Surrogate-model predictions

Formula  Method  Remark  Work of separation per unit area [J/m²]
orthorhombic Sc$_{2}$Se$_{3}$ (001) on orthorhombic La$_{2}$TiO$_{5}$ (100)  surrogate r2SCAN+rVV10  -  1.9
cubic ZrRu (100) on tetragonal Ti$_{2}$N (110)  surrogate r2SCAN+rVV10  -  4.8
P63/mmc Al5C3N(0001) on F-43m GaSb(111)B  surrogate r2SCAN+rVV10  -  0.6
trigonal BaMg$_{2}$P$_{2}$ (0001) on rhombohedral InF$_{3}$ (01$\bar{1}$2)  surrogate r2SCAN+rVV10  -  1.3
tetragonal Bi$_{2}$O$_{2}$Te (103) on trigonal Te (10$\bar{1}$0)  surrogate r2SCAN+rVV10  -  0.4
hexagonal Ho (0001) on trigonal SrZn$_{2}$P$_{2}$ (0001)  surrogate r2SCAN+rVV10  this method failed a lab check: work of separation  2.3
C2/m Ni3Sn4(001) on P6/mmm TiB2(10-12)  surrogate r2SCAN+rVV10  -  3.2
hexagonal YSi$_{2}$ (10$\bar{1}$0) on tetragonal Sn (101)  surrogate r2SCAN+rVV10  -  1.1
cubic TiRe (100) on cubic AuZn (110)  surrogate r2SCAN+rVV10  -  3.5
tetragonal Cu$_{2}$CdGeTe$_{4}$ (001) on cubic ScN (100)  surrogate r2SCAN+rVV10  -  0.9
orthorhombic ScGe$_{2}$ (010) on orthorhombic RuB$_{2}$ (100)  surrogate r2SCAN+rVV10  -  2.8
tetragonal V$_{5}$Si$_{3}$ (110) on orthorhombic GeS (100)  surrogate r2SCAN+rVV10  this method failed a lab check: work of separation  2.6
rhombohedral Ga$_{2}$O$_{3}$ (10$\bar{1}$1) on trigonal Li$_{2}$ZrF$_{6}$ (10$\bar{1}$0)  surrogate r2SCAN+rVV10  -  0.8
hexagonal Ru$_{7}$B$_{3}$ (0001) on hexagonal Zr (0001)  surrogate r2SCAN+rVV10  -  5.4
monoclinic Ta$_{2}$Se$_{3}$ (10$\bar{1}$) on tetragonal Sn (110)  surrogate r2SCAN+rVV10  -  0.5
R-3m PtCoO2(01-12) on Pm-3m LuPd(100)  surrogate r2SCAN+rVV10  -  3.9
I4/mmm NbGa3(001) on Im-3m Li(110)  surrogate r2SCAN+rVV10  -  2
I4/mcm Hf2Si(101) on P-62m SrAs(10-10)  surrogate r2SCAN+rVV10  this method failed a lab check: work of separation  2
cubic CdSe (100) on tetragonal LaOBr (001)  surrogate r2SCAN+rVV10  -  0.4
cubic Mo$_{3}$Al$_{2}$C (100) on cubic Pd$_{3}$Sn (111)  surrogate r2SCAN+rVV10  -  3.2
cubic LuNiSb (110) on cubic K$_{3}$OI (110)  surrogate r2SCAN+rVV10  -  0.8
rhombohedral Mo$_{3}$Te$_{4}$ (01$\bar{1}$2) on cubic BaZrO$_{3}$ (110)  surrogate r2SCAN+rVV10  this method failed a lab check: work of separation  0.6
orthorhombic YGe$_{3}$ (010) on tetragonal YSi$_{2}$ (103)  surrogate r2SCAN+rVV10  -  2
Im-3m W(110) on Cmcm SnSe(111)  surrogate r2SCAN+rVV10  this method failed a lab check: work of separation  2.8